Within ML-DFT-r2SCAN, the (110) facet of Ba₄Sb₂O in I4mm is found to have an E_surf of 0.50 J m⁻².